We used a machine-learned model to estimate what the named method would give for every value below; these are not calculations or measurements. Some random noise has been added.

Estimated association energy (energy released on pairing, with all species neutral) for a defect pair in Si2N2O with one In atom in place of a host Si atom next to substitutional C on the O site (estimated HSE06): 1.03 eV.
Estimated HSE06 | a vacant N site next to Ru at a site normally held by Si in orthorhombic Si2N2O (remark: all defects neutral) | defect-defect binding energy | 4.50 eV
If you need the pair dissociation energy (energy needed to split the neutral pair into isolated neutral defects) for Ag occupying one B site and the Cr interstitial in adjacent positions in the BN (P63/mmc) lattice, estimated HSE06 gives about 6.31 eV.
The estimated HSE06 prediction for the binding energy (neutral pair relative to its separate neutral parts, positive if bound) of the P_O substitutional defect and an interstitial Pd atom side by side in monoclinic ZrO2 is about 4.1 eV.
In estimated HSE06, the binding energy (separated minus paired, all defects neutral) associated with the Si-on-La substitution next to Cl occupying one O site in rhombohedral LaAlO3 is 1.9 eV.
The entry for the Pt interstitial next to one C atom in place of a host O atom in SnO2 (P42/mnm) records the estimated HSE06 neutral-pair binding energy as about 3.7 eV.
Estimated HSE06 predicts the defect binding energy (pair and separate parts all uncharged, positive means bound) for the Ba_B substitutional defect directly beside Cr at a site normally held by B in cubic BN to be about 0.8 eV.
For the binding energy (neutral pair relative to its separate neutral parts, positive if bound) for a vacant Zn site with Fe substituting for In as its nearest neighbour in crystalline InGaZnO4, with Ga and Zn ordered in rows, the estimated HSE06 value is 0.90 eV.
In estimated HSE06, the neutral binding energy (referenced to the two isolated neutral defects, positive if pairing is favoured) associated with a single Ni interstitial in the first coordination shell of substitutional P on the Si site in Si2N2O (Cmc21) is 1.4 eV.
The defect binding energy (pair and separate parts all uncharged, positive means bound) that estimated HSE06 assigns to H at a site normally held by Se immediately neighbouring an empty Se lattice site in WSe2 (P63/mmc) is 0.56 eV.
The predicted binding energy (neutral pair relative to its separate neutral parts, positive if bound) for the 1NN complex of vanadium at an interstitial site with a single Na interstitial in quartz-type GeO2, using estimated HSE06, is about 0.6 eV.
With exchange and correlation described by estimated HSE06, the pair binding energy (energy of the isolated neutral defects minus that of the neutral pair) for a complex of Br at a site normally held by C and one Cl atom in place of a host C atom at nearest-neighbour separation in 4H-SiC is 0.0 eV.
Going by estimated HSE06, the pair stabilization energy (energy saved by combining two neutral defects into a neutral complex) for the 1NN complex of an adsorbed W atom with substitutional H on the Se site in monolayer WSe2 should be 1.8 eV.
Modelling the nearest-neighbour configuration of a single Hf interstitial and substitutional Ca on the Cd site in CdTe with estimated HSE06, one finds that the binding energy (cost of moving the two defects far apart, all species neutral) is 0.5 eV.
